Estimated by a model fitted to DFT

surrogate r²SCAN+rVV10 predicts that a film of ZnSnP2(110) [I-42d] on Ba2ZnAs2(010) [Ibam] has an interface separation energy of 0.77 J/m^2.
surrogate r²SCAN+rVV10 predicts that a film of TaSe3(10-1) [P21/m] on YSF(0001) [P63/mmc] (remark: this method failed a lab check: work of separation) has an interface separation energy of 0.24 J/m^2.
surrogate r²SCAN+rVV10 predicts that a film of Ru4Si3(001) [Pnma] on PrAlO3(01-12) [R-3c] (remark: this method failed a lab check: work of separation) has an interface separation energy of 1.68 J/m^2.
surrogate r²SCAN+rVV10 predicts that Im-3m Li(100) on I4/mmm Pt2Si(101) has an interface separation energy of 2.8 J/m^2.
surrogate r²SCAN+rVV10 gives a film of Pt3Ge2(100) [Pnma] on SrSb2O6(10-11) [P-31m] (remark: this method failed a lab check: work of separation) an interface separation energy of 1.25 J/m^2.
surrogate r²SCAN+rVV10 predicts that Pbcn V2C(110) on C2/c LiTa3O8(110) (remark: this method failed a lab check: work of separation) has an interface separation energy of 2.73 J/m^2.
surrogate r²SCAN+rVV10 predicts that a film of HfSi(210) [Pnma] on YRh2(100) [Fd-3m] has an interface separation energy of 3.8 J/m^2.
surrogate r²SCAN+rVV10 gives P21/m ZrTe3(10-1) on Pm-3m ThTe(110) an interface separation energy of 1.65 J/m^2.
surrogate r²SCAN+rVV10 gives a film of Ba2BiSbO6(10-14) [R-3] on FeSe2(010) [Pnnm] an interface separation energy of 0.8 J/m^2.
surrogate r²SCAN+rVV10 predicts that a film of LaH2(111) [Fm-3m] on Co2MnGe(111) [Fm-3m] has an interface separation energy of 3.3 J/m^2.
surrogate r²SCAN+rVV10 gives Ce(001) on Si-terminated Ti3SiC2(0001) (remark: this method has passed no lab check, and failed one on pairs that react) a work of interfacial separation per unit area of 3.42 J/m^2.
surrogate r²SCAN+rVV10 predicts that I4/mcm Co2B(110) on Cmce CoGe2(111) has an interface separation energy of 3.91 J/m^2.
surrogate r²SCAN+rVV10 gives a film of LaCu2(0001) [P6/mmm] on Co2Si(001) [Pnma] an interface separation energy of 3.26 J/m^2.
surrogate r²SCAN+rVV10 gives a film of La3TaO7(001) [Cmcm] on Cu3TaS4(110) [P-43m] an interface separation energy of 0.95 J/m^2.
surrogate r²SCAN+rVV10 gives a film of Rh(111) [Fm-3m] on AlAs(111)B [F-43m] (remark: this method failed a lab check: work of separation) an interface separation energy of 3.22 J/m^2.
surrogate r²SCAN+rVV10 gives a film of SrHg(100) [Pm-3m] on Nb3Sn(100) [Pm-3n] an interface separation energy of 2.14 J/m^2.
surrogate r²SCAN+rVV10 gives NiAl(110) on Na2O(111) (remark: this method failed a lab check: a work of adhesion's change between two substrates) a work of interfacial separation per unit area of 0.6 J/m^2.
surrogate r²SCAN+rVV10 gives Pa-3 PtAs2(110) on Fd-3m MgAl2O4(110) an interface separation energy of 1.15 J/m^2.
surrogate r²SCAN+rVV10 gives a film of TiAl3(112) [I4/mmm] on CaCO3(10-14) [R-3c] (remark: this method failed a lab check: work of separation) an interface separation energy of 0.71 J/m^2.
surrogate r²SCAN+rVV10 predicts that a film of Na(110) [Im-3m] on IrGe4(10-11) [P3121] has an interface separation energy of 1.23 J/m^2.
surrogate r²SCAN+rVV10 gives P4/nmm BaHfN2(001) on R-3m KErS2(10-14) an interface separation energy of 1 J/m^2.
surrogate r²SCAN+rVV10 predicts that a film of SrPd5(0001) [P6/mmm] on MnPS3(001) [C2/m] (remark: this method failed a lab check: work of separation) has an interface separation energy of 1.3 J/m^2.
surrogate r²SCAN+rVV10 gives a film of RuAl(100) [Pm-3m] on GaSb(100) [F-43m] (remark: this method failed a lab check: work of separation) an interface separation energy of 4.08 J/m^2.
surrogate r²SCAN+rVV10 gives a film of TaSi2(10-11) [P6422] on Ta6S(001) [C2/c] an interface separation energy of 5.01 J/m^2.
surrogate r²SCAN+rVV10 predicts that a film of YB2(11-20) [P6/mmm] on ScSe(100) [Fm-3m] has an interface separation energy of 2.05 J/m^2.
surrogate r²SCAN+rVV10 predicts that Fd-3m LiGa(110) on P42/mnm TiO2(110) (remark: this method failed a lab check: work of separation) has an interface separation energy of 1.06 J/m^2.
surrogate r²SCAN+rVV10 gives Pb(111) on SrMoO4(001) (remark: this method failed a lab check: a work of adhesion's change between two substrates) a work of interfacial separation per unit area of 0.35 J/m^2.
surrogate r²SCAN+rVV10 predicts that a film of ZrGe(001) [Pnma] on MgAu(110) [Pm-3m] has an interface separation energy of 1.8 J/m^2.
surrogate r²SCAN+rVV10 gives a film of TiH2(101) [I4/mmm] on Ta3N5(001) [Cmcm] (remark: this method failed a lab check: work of separation) an interface separation energy of 1.94 J/m^2.
surrogate r²SCAN+rVV10 predicts that a film of Al(100) [Fm-3m] on Bi12GeO20(100) [I23] (remark: this method failed a lab check: work of separation) has an interface separation energy of 1.57 J/m^2.
surrogate r²SCAN+rVV10 predicts that TiAl(101) on Mo-terminated MoB2(0001) (remark: this method has passed no lab check, and failed one on pairs that react) has a work of interfacial separation per unit area of 4.27 J/m^2.
surrogate r²SCAN+rVV10 predicts that a film of ZrSe3(001) [P21/m] on BN(110) [F-43m] has an interface separation energy of 0.28 J/m^2.